| Compound | Space group | Method | Vacuum work function [eV] |
|---|---|---|---|
| orthorhombic IrRh₅Zr₂(210) | #55 | ML-DFT (r2SCAN) | 4.43 |